non-crystalline Si-Zn-W-O (cation ratio Si:Zn:W = 39:34:27) by ML-r²SCAN+rVV10 (remark: a learned potential made the glass) => E 51 GPa
non-crystalline La-Zr-Si-O (cation ratio La:Zr:Si = 52:31:17) by ML-r²SCAN with HSE06's shift (remark: a learned potential made the glass; this method failed a lab check) => predicted optical band gap (Tauc) 5.4 eV
non-crystalline Y-Zr-Si-O (cation ratio Y:Zr:Si = 72:20:8) by ML-r²SCAN+rVV10 (remark: a learned potential made the glass) => formation energy per atom -3.8 eV/atom
Ba2CuNi7As4Pd4 in P4/nmm, No. 129 by ML-DFT-r2SCAN => formation energy -0.4 eV/atom
La2Ni7Sn6Ge2Ru in Cmmm, No. 65 by ML-DFT-r2SCAN => ħω_p 3.7 eV
CaAg10BiF24 in R-3, No. 148 by ML-DFT-r2SCAN => formation energy -1.7 eV/atom
Ga4GeSb2Te in I-42m, Mg on Ga's site by ML-r²SCAN+rVV10 with HSE06 band edges (remark: further charges may be stable) => acceptor ionization energy (0/−1) 0.0 eV
La2O2Te in P-6, O vacancy by ML-r²SCAN with HSE06 band edges (remark: further charges may be stable) => (+1/0) charge transition level above the VBM 1.9 eV
RbNiP3O9 in R3, No. 146 by ML-r²SCAN+U => effective mass of holes 15 m0
Ca6Mn4Nb6O19 in R3m, No. 160 by ML-r²SCAN+U (remark: without LO-TO splitting) => ω_max(Γ) 721 cm^-1
Y2Mg5Zr8Zn5 in Pmmm by ML-DFT-r2SCAN => compression modulus 74 GPa
La0.5Bi0.5ScO3/Sr0.5Pb0.5TiO3 on GdScO3(001) by an ML model of a dielectric-dependent hybrid with spin–orbit coupling (remark: this method failed a lab check) => conduction band offset ΔE_c (positive if lower in La0.5Bi0.5ScO3) -1.1 eV
F-43m AlP(100) on P4/nmm SrHBr(001) by ML-r²SCAN+rVV10 with HSE06 band edges => valence band offset ΔE_v (positive if lower in SrHBr) 1.4 eV
AlIn/HfO2 by ML-DFT-r2SCAN (remark: a learned potential made the glass) => unrelaxed work of adhesion 1.4 J/m2
ThCoGe3 in I4mm by ML-DFT-r2SCAN => bulk resistivity at room temperature 32 uOhm cm
MgTi2O5(001) [Cmcm] with a CuBSe2(101) [I-42d] overlayer by ML-r²SCAN+rVV10 with HSE06 band edges => valence band offset ΔE_v (positive if lower in MgTi2O5) 2.8 eV
La6Pr4Ni5S20 in P2/c by ML-r²SCAN+U => compression modulus 76 GPa
Pd(100) [Fm-3m] on ZrSe3(001) [P21/m] by ML-r²SCAN+rVV10 with HSE06 band edges (remark: this method failed a lab check) => Schottky barrier Φ_n 0.2 eV
Sr2CrSO8 in Cmcm, No. 63 by ML-r²SCAN+U => predicted VBM–CBM gap 2.4 eV
Hf7Sc2C3N5 in I4/mmm, No. 139 by ML-DFT-r2SCAN (remark: without LO-TO splitting) => ω_max(Γ) 652 cm^-1
ScAl3(BO3)4 in Cm, No. 8 by ML-r²SCAN+rVV10 => formation energy -3.1 eV/atom
Ra2AmSnO6 in Fm-3m, No. 225 by ML-DFT-r2SCAN => predicted VBM–CBM gap 0.6 eV
omega-hafnium, single barium impurity atom by ML-DFT-r2SCAN => dissolution energy from the elemental solute 3.1 eV
Au(001) on ZnWO4(010) (wolframite structure) by ML-r²SCAN+rVV10 with HSE06 band edges => Schottky barrier Φ_n 1.2 eV
AgRhGeS4 in Imma by ML-HSE06+D3 => predicted VBM–CBM gap 1.6 eV
solid solution of titanium in copper at a temperature of 700 K by ML-DFT-r2SCAN => grain-boundary segregation free energy ΔG_seg -0.4 eV
Cd0.125Mg0.875Te–Hg0.5Cd0.5Se0.1875Te0.8125 heterointerface, strained to CdTe (001) by ML-HSE06 with spin–orbit coupling (remark: this method failed a lab check) => conduction band offset ΔE_c (positive if lower in Cd0.125Mg0.875Te) -1.6 eV
CuFeCo4 in P3m1, No. 156 by ML-DFT-r2SCAN => shear modulus μ 92 GPa
tin in I41/amd, No. 141, single germanium impurity atom by ML-DFT-r2SCAN => dissolution energy from the elemental solute 0.5 eV
Y3Sc5O12 in Ia-3d, Y migration by the vacancy mechanism, charge: 3, path: the easiest by ML-r²SCAN on a learned potential's paths => E_mig 2.6 eV
non-crystalline Si34.5Al3.4O37.9N24.2 by ML-DFT-r2SCAN (remark: a learned potential made the glass) => total dielectric constant (electronic + ionic) 5.9
Cu2MgSnTe3Se in Cm, No. 8 by ML-r²SCAN+rVV10 (remark: without LO-TO splitting) => ω_max(Γ) 266 cm^-1